{"formula": "Ca2RhGeSi2", "sg": "#69", "xc": "ML-r2SCAN", "lightness in the CIE L*a*b* color space": 71.6}
{"formula": "SrGa5Mo2", "sg": "#71", "xc": "ML-r2SCAN", "lightness in the CIE L*a*b* color space": 75.7}
{"formula": "ZrRhSb", "sg": "#62", "xc": "ML-r2SCAN", "lightness in the CIE L*a*b* color space": 75.9}
{"formula": "Mn3IrTe8", "sg": "#166", "xc": "ML-r2SCAN", "lightness in the CIE L*a*b* color space": 71.3}
{"formula": "CaVGe3", "sg": "#194", "xc": "ML-r2SCAN", "lightness in the CIE L*a*b* color space": 77.5}
{"formula": "NiPt3", "sg": "#12", "xc": "ML-r2SCAN", "lightness in the CIE L*a*b* color space": 87.2}
{"formula": "VSbS4", "sg": "P2/m", "xc": "ML-r²SCAN+rVV10", "lightness in the CIE L*a*b* color space": 61.1}
{"formula": "MgNbRuAs2", "sg": "I-4m2", "xc": "ML-r2SCAN", "lightness in the CIE L*a*b* color space": 74.5}
{"formula": "ordered Si3Te0.5Se0.5", "sg": "#23", "xc": "ML-r2SCAN", "lightness in the CIE L*a*b* color space": 68.1}
{"formula": "Sc2AgSn", "sg": "#123", "xc": "ML-r2SCAN", "lightness in the CIE L*a*b* color space": 72.6}
{"formula": "La2Pd2Zn", "sg": "#71", "xc": "ML-r2SCAN", "lightness in the CIE L*a*b* color space": 77.3}
{"formula": "SrPd2Ag3", "sg": "P6/mmm", "xc": "ML-r2SCAN", "lightness in the CIE L*a*b* color space": 76.0}
{"formula": "Rh2ScGa", "sg": "#63", "xc": "ML-r2SCAN", "lightness in the CIE L*a*b* color space": 75.7}
{"formula": "Hf2ZrNi4Si4", "sg": "#71", "xc": "ML-r2SCAN", "lightness in the CIE L*a*b* color space": 75.4}
{"formula": "BaY2Zn2Ga2", "sg": "#99", "xc": "ML-r2SCAN", "lightness in the CIE L*a*b* color space": 79.8}
{"formula": "BaGa2Fe2Si4Ni", "sg": "#63", "xc": "ML-r2SCAN", "lightness in the CIE L*a*b* color space": 76.6}
{"formula": "Sr3Te5", "sg": "Cmcm", "xc": "ML-r2SCAN", "lightness in the CIE L*a*b* color space": 60.3}
{"formula": "Mg16Ti8BeCr7O32", "sg": "#10", "xc": "ML-r2SCAN", "lightness in the CIE L*a*b* color space": 48.5}
{"formula": "La2AuCu3", "sg": "#25", "xc": "ML-r2SCAN", "lightness in the CIE L*a*b* color space": 78.3}
{"formula": "BaAlN", "sg": "P3m1", "xc": "ML-r²SCAN+rVV10", "lightness in the CIE L*a*b* color space": 59.4}
{"formula": "YIr3As2", "sg": "P4/mmm", "xc": "ML-r2SCAN", "lightness in the CIE L*a*b* color space": 76.0}
{"formula": "Sc2CdP", "sg": "#86", "xc": "ML-r²SCAN+rVV10", "lightness in the CIE L*a*b* color space": 70.4}
{"formula": "Ti3Cu4Sn4", "sg": "#71", "xc": "ML-r2SCAN", "lightness in the CIE L*a*b* color space": 75.6}
{"formula": "TaVTi14", "sg": "Cmmm", "xc": "ML-r2SCAN", "lightness in the CIE L*a*b* color space": 77.3}